{"formula": "Co₄RuGa₅", "sg": "#123", "xc": "ML-DFT (r2SCAN)", "lowest-energy plasmon [eV]": 19.7}
{"formula": "Zr₈Ni₇AsRh₈Au₇", "sg": "#115", "xc": "ML-DFT (r2SCAN)", "lowest-energy plasmon [eV]": 12.7}
{"formula": "YHRu₃Rh₃C₄", "sg": "#176", "xc": "ML-DFT (r2SCAN)", "lowest-energy plasmon [eV]": 13.6}
{"formula": "NaPt₃O₆", "sg": "#65", "xc": "ML-DFT (r2SCAN)", "lowest-energy plasmon [eV]": 3.2}
{"formula": "Ni₅AlSi", "sg": "#123", "xc": "ML-DFT (r2SCAN)", "lowest-energy plasmon [eV]": 18.3}
{"formula": "HfIr2In", "sg": "P4/mmm", "xc": "ML-DFT (r2SCAN)", "lowest-energy plasmon [eV]": 14.2}
{"formula": "SrLa₂Sc₆Ge₁₀Pd₆", "sg": "#69", "xc": "ML-DFT (r2SCAN)", "lowest-energy plasmon [eV]": 14.4}
{"formula": "SrRhAs", "sg": "#198", "xc": "ML-DFT (r2SCAN)", "lowest-energy plasmon [eV]": 12.8}
{"formula": "Y₃Br₃PdSi₂", "sg": "#189", "xc": "ML-DFT (r2SCAN)", "lowest-energy plasmon [eV]": 13.5}
{"formula": "Ho₃Al₉Ge₂", "sg": "#71", "xc": "ML-DFT (r2SCAN)", "lowest-energy plasmon [eV]": 15.0}
{"formula": "Zr₃ScGe₄Pt₈", "sg": "#123", "xc": "ML-DFT (r2SCAN)", "lowest-energy plasmon [eV]": 15.7}
{"formula": "Sr₂Al₂FeCo", "sg": "#10", "xc": "ML-DFT (r2SCAN)", "lowest-energy plasmon [eV]": 11.3}
{"formula": "ThSc₂CuAl₃Ge₂", "sg": "#38", "xc": "ML-DFT (r2SCAN)", "lowest-energy plasmon [eV]": 15.3}
{"formula": "HfGa2", "sg": "Cmcm", "xc": "ML-DFT (r2SCAN)", "lowest-energy plasmon [eV]": 16.1}
{"formula": "La₆Bi₂AsTe₃", "sg": "#12", "xc": "ML-r2SCAN+rVV10", "lowest-energy plasmon [eV]": 1.0}
{"formula": "LaZnSn", "sg": "#9", "xc": "ML-DFT (r2SCAN)", "lowest-energy plasmon [eV]": 12.6}
{"formula": "Fe5In3", "sg": "Cmmm", "xc": "ML-DFT (r2SCAN)", "lowest-energy plasmon [eV]": 14.2}
{"formula": "SbTe₂Se₆", "sg": "#162", "xc": "ML-DFT (r2SCAN)", "lowest-energy plasmon [eV]": 7.9}
{"formula": "Mg2MnZnFe2P4", "sg": "I-4m2", "xc": "ML-DFT (r2SCAN)", "lowest-energy plasmon [eV]": 19.8}
{"formula": "ZrHf₃Cu₂", "sg": "#194", "xc": "ML-DFT (r2SCAN)", "lowest-energy plasmon [eV]": 15.8}
{"formula": "Co3AuN", "sg": "Pm-3m", "xc": "ML-DFT (r2SCAN)", "lowest-energy plasmon [eV]": 13.2}
{"formula": "Ca₂AgO₄", "sg": "#139", "xc": "ML-DFT (r2SCAN)", "lowest-energy plasmon [eV]": 2.4}
{"formula": "FeNiRhSb", "sg": "#31", "xc": "ML-DFT (r2SCAN)", "lowest-energy plasmon [eV]": 18.0}
{"formula": "Sc₆Be₄Cu₉", "sg": "#30", "xc": "ML-DFT (r2SCAN)", "lowest-energy plasmon [eV]": 13.8}
{"formula": "SrIn8", "sg": "I4/mmm", "xc": "ML-DFT (r2SCAN)", "lowest-energy plasmon [eV]": 11.1}
{"formula": "Cu₇Ge₂Ir₃Pd₂", "sg": "#216", "xc": "ML-DFT (r2SCAN)", "lowest-energy plasmon [eV]": 18.2}
{"formula": "Y₃PtLi₅", "sg": "#189", "xc": "ML-DFT (r2SCAN)", "lowest-energy plasmon [eV]": 10.6}
{"formula": "La₂NiPd₃Sn₄", "sg": "#115", "xc": "ML-DFT (r2SCAN)", "lowest-energy plasmon [eV]": 12.6}
{"formula": "Li3Cu24Te6PtRh", "sg": "P-6m2", "xc": "ML-r2SCAN+rVV10", "lowest-energy plasmon [eV]": 14.7}
{"formula": "HfNi2As3PSe2", "sg": "Cmcm", "xc": "ML-DFT (r2SCAN)", "lowest-energy plasmon [eV]": 19.7}
{"formula": "ZnCuSe", "sg": "#160", "xc": "ML-r2SCAN+rVV10", "lowest-energy plasmon [eV]": 7.8}
{"formula": "Si₃Ba₃O", "sg": "#227", "xc": "ML-DFT (r2SCAN)", "lowest-energy plasmon [eV]": 9.9}